Estimates, from a fitted model

Among its properties, K0.2Rb0.8F has an ML-estimated stiffness coefficient C11 of 53 GPa.